Sr2IrPdIn4 [Amm2, No. 38] by ML-DFT-r2SCAN -> plasma frequency 4.06 eV
V4GaC2P [Fm-3m] by ML-DFT-r2SCAN -> plasma frequency 3.18 eV
Mg5RuZn6 [R-3] by ML-DFT-r2SCAN -> plasma frequency 4.29 eV
Zr6InGa [P4/mmm, No. 123] by ML-DFT-r2SCAN -> plasma frequency 3.41 eV
Si2HfAl [Cmcm, No. 63] by ML-DFT-r2SCAN -> plasma frequency 4.22 eV
YZrTi4B2C2 [Pmm2] by ML-DFT-r2SCAN -> plasma frequency 2.99 eV
Cr3CoRh4 [I4/mmm, No. 139] by ML-DFT-r2SCAN -> plasma frequency 4.30 eV
Bi2IrO6 [Pc, No. 7] by ML-DFT-r2SCAN -> plasma frequency 0.61 eV